Surrogate-model predictions

According to ML-HSE06, the 0 state of vacancy-assisted C on Si sites (with V_Si) in Si (space group Fd-3m) (diamond-cubic) has a diffusion barrier of 2.75 eV.
At the surrogate HSE06 level, sodium in place of one hafnium atom beside iron on the hafnium site in HfZrO4 (space group Pc) (an ordered alloy) shows a binding energy of the -4 complex of -0.28 eV.
At the surrogate HSE06 level, the C_Al-Be_i complex in wurtzite AlN shows a binding energy for C_Al(-2) + Be_i(0) → C_Al–Be_i(-2) of 4.02 eV.
According to ML-predicted HSE06, substitutional Nb on the W site adjacent to the Sc-on-W substitution in 2H-WSe2 (space group P63/mmc) has a binding energy (positive if they attract) (Nb_W(-1) + Sc_W(0) → Nb_W–Sc_W(-1)) of 0.07 eV.
At the ML-estimated r2SCAN level, substitutional Re on the N sublattice diffusing with a N vacancy in rock-salt TiN shows a migration barrier of 3.83 eV.
At the ML-predicted HSE06 level, B at a site normally held by Hf directly beside the Ni_Si substitutional defect in hafnon, HfSiO4 (remark: shallow levels aren't counted) shows a -5/-6 level below the conduction band minimum of 0.03 eV.
According to surrogate HSE06, the B_Ge substitutional defect paired with Cd on the Ge sublattice at nearest-neighbour distance in diamond-cubic Ge has a binding energy of the neutral pair of -0.45 eV.
According to estimated HSE06, a nearest-neighbor pair of a Zn_B substitution and a F atom occupying a N site in h-BN has a binding energy at E_F = mid-gap of 4.04 eV.